Predictions of a model fitted to DFT for real and hypothetical materials (not calculations):

| crystal | symmetry | system | method | remark | result |
|---|---|---|---|---|---|
| monoclinic copper scandium telluride CuScTe$_2$ | P2/m, #10 | - | ML-r2SCAN+rVV10 | - | predicted energy band gap 0.08 eV |
| Ir (111)/Te (10$\bar{1}$0) | - | - | ML-r2SCAN+rVV10 with HSE06 band edges | this method failed a lab check | n-SBH 0.25 eV |
| orthorhombic calcium palladium oxide CaPdO$_3$ | Cmcm, #63 | at 300 K | ML-DFT (r2SCAN) | - | isotopically pure lattice thermal conductivity 26.0 W/m-K |
| tetragonal aluminum hafnium tungsten oxide AlHfWO$_6$ | P4$_2$nm, #102 | - | ML-hybrid DFT (HSE06) | - | electronic contribution to the dielectric constant 4.72 |